These calculated values have been blurred a little, so none is exact

Nb incorporated on the Zr sublattice next to a Zr monovacancy (Nb_Zr–V_Zr) in monoclinic zirconium(IV) oxide was studied in approximate HSE06 (remark: the host may rearrange around Nb_Zr–v_Zr(+1); the host may rearrange around v_Zr(0); v_Zr can rearrange into a lower defect), where its pair binding energy (Fermi level at the host's own trapped hole's level, energy cost of separating the pair) equals 0.17 eV.